Machine-learning estimates, not calculations

diamond cubic Si, interstitial Na atom directly beside a vacant Si site by estimated HSE06 -> binding energy of the neutral pair 1.45 eV
wurtzite AlN, complex of Ca at an Al site and an extra, interstitial Cl atom by ML-predicted HSE06 -> binding energy for Ca_Al(0) + Cl_i(+1) → Ca_Al–Cl_i(+1) 0.74 eV